These calculated values have been blurred a little, so none is exact.

For the In$_{0.5}$Al$_{0.5}$As/In$_{0.5}$Ga$_{0.5}$As(001) heterojunction with an interfacial Te_As defect (1.44×10¹⁴ cm⁻²), the approximate HSE06 bulk-to-interface segregation energy ΔE$_{seg}$ (In$_{0.5}$Ga$_{0.5}$As bulk reference) is about -0.03 eV.
Next is sulfur incorporated in the film on the silicon site surrounded by 8 titanium and 1 silicon atoms (site 5) in sample 3 of silicon contacted with amorphous Ti$_{0.50}$Si$_{0.50}$, where approximate r2SCAN (Ansatz, on VASP's structure) puts the change in electron Schottky barrier height at 0.22 eV.
Note on HfSeS on ZrS2 (remark: this method failed a lab check: barrier for holes): valence band offset ΔE$_v$ (positive if lower in HfSeS) with approximate r2SCAN+rVV10 with HSE06 band edges is -0.8 eV.
Within approximate r2SCAN with HSE06 band edges, the n-SBH for the YSb/GaN(0001) metal-semiconductor junction (remark: this method failed its lab check) comes to about 0.55 eV.
For the change in electron Schottky barrier height for the Se dopant occupying Si site 1 in the amorphous Ti$_{0.50}$Si$_{0.50}$ contact film on Si (wide sample 9, neighboring atoms: 2 Ti and 2 Si), the approximate r2SCAN (VASP, relaxed) value is -0.21 eV.
Entry for Li at the Mg position paired with Li at the Mg position in magnesium oxide (MgO) (Fm$\bar{3}$m): approximate HSE06 binding energy (isolated defects minus complex) for neutral pair from neutral constituents = 0.44 eV.
Turning to Al at the Sc position paired with an O monovacancy in cubic scandium oxide, the approximate HSE06 binding energy (isolated defects minus complex) for Fermi level in the middle of the gap amounts to 0.63 eV.
